Output of a DFT surrogate for known or invented materials.

ML-DFT (r2SCAN) run on ZnLaO3 (space group P-3) finished: average linear thermal expansion coefficient at 300 K = 11.2 ×10⁻⁶ K⁻¹